## CaMgGe3S5 (space group Cmme)
ML-r²SCAN results
remark: without LO-TO splitting
highest-frequency Γ mode without LO–TO splitting: 353 cm⁻¹